TiSeSi in Pnma | ML-DFT-PBEsol | shear modulus μ: 80 GPa
copper(001) on a tantalum(V) nitride (110) substrate | ML-r2SCAN+rVV10 with HSE06 band edges | Schottky barrier to the conduction band: 0.36 eV
amorphous Sb30Se35Si6Te29 | ML-DFT-HSE06 (remark: a learned potential made the glass) | predicted electronic gap not counting tail states: 1.67 eV
Zn solute in Ag at 900 K | ML-DFT-r2SCAN | grain boundary segregation free energy: -0.15 eV